In place of calculations or measurements, all entries below give a machine-learned model's estimate of what the named method would yield. Some random noise has been added.

The ML-HSE06 functional places the pairwise binding energy for the first-neighbour pair formed by substitutional vanadium on the Si site and one Zn atom in an interstitial position in SiGe (F-43m) (remark: all defects neutral) at 2.7 eV.
If ML-HSE06 is used for silicon with an interstitial N atom sitting right next to a single Mn atom replacing Si, the resulting pair binding energy (neutral charge states, negative if unbound) is 2.5 eV.
Estimated neutral complex binding energy for Ta occupying one Si site immediately neighbouring S at an interstitial site in SiGe, ordered as zinc blende (the real alloy is random) (ML-HSE06): 2.6 eV.
Result for substitutional B on the Si site adjacent to substitutional Ni on the Ge site in SiGe, ML-HSE06 level, binding energy (separated minus paired, all defects neutral): -0.4 eV.
The ML-HSE06 functional places the interstitial detachment energy (cost of moving the added interstitial far from the cluster, all species neutral) for Mo at an interstitial site attached to a monovacancy with two C substituted in its first shell in germanium at 4.6 eV.
For Ge (Fd-3m) containing Li at an interstitial site attached to a monovacancy with one Bi substituted in its first shell, the ML-HSE06 neutral-interstitial binding energy is 1.3 eV.
Density functional theory with ML-HSE06 puts the pairing energy (isolated neutral defects minus neutral pair, positive if bound) for the nearest-neighbour configuration of the Fe interstitial and Li on the Si sublattice in silicon at 2.6 eV.
ML-HSE06 defect binding energy (pair and separate parts all uncharged, positive means bound) for silicon containing a single B atom replacing Si and a single Ni interstitial as nearest neighbours: 1.7 eV.
Checked the ML-HSE06 pair binding energy (neutral charge states, negative if unbound) for interstitial Ag next to a substitutional Cr atom in germanium and got about 1.51 eV.
Modelling a complex of a single Nb interstitial and substitutional Be on the Ge site at nearest-neighbour separation in SiGe, ordered as zinc blende (the real alloy is random) with ML-HSE06, one finds that the pair binding energy (neutral charge states, negative if unbound) is 1.8 eV.
System: the Zr interstitial bound to a vacant site bordered by three Al in substitutional positions in Ge (remark: all defects neutral); functional: ML-HSE06; interstitial trapping energy: 2.1 eV.
In the case of a single Pt interstitial bound to a vacancy with two Be on neighbouring lattice sites in Si (remark: all defects neutral), the interstitial trapping energy from ML-HSE06 is 4.2 eV.
